1. Ce3EuCd3CoCl24 (P-31c): ML-r²SCAN+U+rVV10 effective mass of holes 6.9 m_0
2. Sn(100) on BiOCl(001) (matlockite structure): ML-r²SCAN+rVV10 with HSE06 band edges E<sub>c</sub> − E<sub>F</sub> at the interface -0.08 eV
3. Ni with H in solid solution (650 K): ML-r²SCAN grain-boundary segregation free energy ΔG<sub>seg</sub> -0.28 eV
4. Cmcm SrSn(010) on F-43m ScAuSn(110): ML-r²SCAN+rVV10 with HSE06 band edges (remark: this method failed a lab check) E<sub>c</sub> − E<sub>F</sub> at the interface 0.32 eV
5. ScMn2Ga4 (I4/mmm): ML-r²SCAN modulus of rigidity (G) 59 GPa
6. (111) In<sub>2</sub>RhBa<sub>8</sub> surface (P4/mnc): ML-r²SCAN electron work function 2.24 eV
7. (11-20) Sr<sub>3</sub>Cd<sub>2</sub>C<sub>2</sub>Sn<sub>2</sub> surface (R3m): ML-r²SCAN+rVV10 electron work function 3.20 eV
8. amorphous B:H (30 at.% H, density 2.090 g/cm³): ML-r²SCAN (remark: a learned potential made the glass) static k value 11.5
9. NaYHf8C2N8 (P2/m): ML-r²SCAN bulk elastic modulus 224 GPa
10. Sn2AlSbTe5 (Pnma): ML-r²SCAN+rVV10 electron effective mass m* 0.38 m_0
11. Cu2PoO4 (P-4m2): ML-r²SCAN+U+rVV10 estimated energy band gap 1.28 eV
12. ZnSe<sub>0.375</sub>Te<sub>0.625</sub>/InAs heterostructure, pseudomorphic on InAs(001): ML-HSE06 + spin-orbit coupling (remark: this method failed a lab check) electron barrier from the first layer into the second layer -1.14 eV
13. amorphous HfSiZrON (20.2 at.% Hf, 15.1 at.% Si, 3.5 at.% Zr, 28.1 at.% O and 33 at.% N): ML-r²SCAN+rVV10 (remark: a learned potential made the glass) Young's modulus 157 GPa
14. Sn<sub>2</sub>MgTe<sub>3</sub>Al<sub>4</sub> (P-4m2): ML-r²SCAN bulk elastic modulus 45.1 GPa
15. PtIn2 on Ge(111): ML-r²SCAN interface energy E<sub>int</sub> 0.72 J/m^2
16. amorphous La56Ta31S13 oxide: ML-r²SCAN (remark: a learned potential made the glass) estimated band gap E<sub>g</sub> including band-tail states 4.04 eV